Estimated by a model fitted to DFT

ScB2(0001) with a ScGe(111) overlayer | ML-estimated r2SCAN+rVV10 | work of separation (WoS) 3.6 J/m^2
Cu(111) on WB(112) (α-MoB structure) | ML-estimated r2SCAN+rVV10 (remark: this method has passed no lab check, and failed one on pairs that react) | interfacial cleavage energy 3.4 J/m^2
NbAu2(10-11) with a V3Si(110) overlayer | ML-estimated r2SCAN+rVV10 | work of separation (WoS) 4.2 J/m^2
Pm-3m SrTl(111) on F-43m BeTe(110) | ML-estimated r2SCAN+rVV10 (remark: this method failed a lab check: work of separation) | work of separation (WoS) 0.6 J/m^2